compound & symmetry & functional & remark & predicted hydrostatic deformation potential of the lowest direct gap (dE/d ln V) [eV] \\
\hline
C4H7AgN2O3 & C2221, no. 20 & ML-r2SCAN+rVV10 & - & 1.45 \\
Mg3 O26 Si4 Ta6 & P-62m, no. 189 & ML-r²SCAN & - & -4.66 \\
Cu2C4B2H4SI2 & P-1, no. 2 & ML-r2SCAN+rVV10 & - & 0.30 \\
As1 P1 Si1 & P3m1, no. 156 & ML-r2SCAN+rVV10 & - & 1.98 \\
Ba3 Cr1 Ni3 O10 & Pbcn, no. 60 & ML-r2SCAN+U & - & 0.66 \\
Ag1 S2 Sr1 Te1 Y1 & Cmcm, no. 63 & ML-r²SCAN & - & -1.15 \\
Ba2Sr2HfZrS8 & P21 & ML-r²SCAN & - & 2.08 \\
Cs1 Hg2 S8 Sm1 Zn4 & P-1, no. 2 & ML-r2SCAN+rVV10 & 4f levels left out & -1.61 \\
As1 In2 S4 Se1 Sn1 & P21, no. 4 & ML-r2SCAN+rVV10 & - & 2.15 \\
B4 In3 Lu1 O12 & P3121, no. 152 & ML-r2SCAN+U & - & -8.00 \\
Ca1 O8 P2 Zn2 & R-3, no. 148 & ML-r²SCAN & - & -4.59 \\
C2H10As2N2O4 & C2/c & ML-r2SCAN+rVV10 & - & 0.32 \\
As2 Ba1 Mg2 & P-3m1, no. 164 & ML-r2SCAN+rVV10 & - & -0.07 \\
As4 Ba1 H12 Sb8 & P31c, no. 159 & ML-r²SCAN & - & 1.58 \\
Mg2NbO3N & Immm & ML-r²SCAN & - & 0.25 \\